These calculated values have been blurred a little, so none is exact.

Going by approximate r2SCAN, the E_b for As_{C}⁺ + V_{C}²⁻ ⇌ (As_{C}–V_{C})⁻ (energy released on pairing) for an As-vacancy complex in cubic diamond (carbon) should be about 10.53 eV.
According to approximate HSE06, the E_b for neutral pair from neutral constituents (energy released on pairing) for Ta at the W position complexed with a H interstitial in 2H-tungsten disulfide equals 1.80 eV.
Approximate r²SCAN+rVV10 with HSE06 band edges puts the Φ_Bn for Nb4O5 (100) deposited on Ba2BiSbO6 (11-20) (remark: this method failed a lab check: a barrier's change between two metals on one substrate) at about 0.76 eV.
Note that the approximate r²SCAN+rVV10 with HSE06 band edges ΔE_v (film relative to the substrate) for MgCO3 (10-14) on a ZnV2O6 (10-1) substrate is about -0.6 eV.
Result for Ca4P2O (001) covered by Au (100) (remark: this method failed a lab check: work of separation), approximate r²SCAN+rVV10 level, ideal work of separation: 1.1 J/m2.
For In0.25Ga0.75As/GaAs on Al0.4375Ga0.5625As(001), the approximate HSE06 + SOC ΔE_v (first layer relative to the second layer) is about 0.1 eV.
The entry for In0.5Al0.5As0.3125Sb0.6875/GaSb on GaSb(001) records the approximate HSE06 + SOC ΔE_v (first layer relative to the second layer) as -0.2 eV.
